{"compound": "WAu6Cu", "space_group": "P4/mmm, tetragonal", "method": "ML-DFT (r2SCAN)", "incompressibility [GPa]": 164}
{"compound": "RbNaTiF6", "space_group": "P312", "system": "at 300 K", "method": "ML-DFT (r2SCAN)", "isotopically pure lattice thermal conductivity [W/(m K)]": 0.95}
{"compound": "La2SeS2", "space_group": "Cmc21, orthorhombic", "method": "ML-r2SCAN+rVV10", "incompressibility [GPa]": 66}
{"compound": "amorphous Si0.55Al0.36Ti0.09Ox", "method": "ML-DFT (r2SCAN)", "remark": "a learned potential made the glass", "formation energy per atom (ΔEf) [eV atom⁻¹]": -2.99}
{"compound": "Mg6Mn16Si7", "space_group": "Fm-3m, cubic", "method": "ML-DFT (r2SCAN)", "remark": "without LO-TO splitting", "maximum zone-center phonon frequency (no LO-TO splitting) [cm-1]": 394}
{"compound": "Ag alloyed with Zr (T = 400 K)", "method": "ML-DFT (r2SCAN)", "ΔG_seg at grain boundaries [eV]": -0.19}
{"compound": "YBi2O4Br", "space_group": "P4/mmm, tetragonal", "method": "ML-DFT (r2SCAN)", "ε(0)": 23.7}
{"compound": "BaSe3", "space_group": "P-421m, tetragonal", "system": "vacant barium site", "method": "ML-hybrid DFT (HSE06)", "remark": "further charges may be stable", "ε(-/0) − Ev [eV]": 0.38}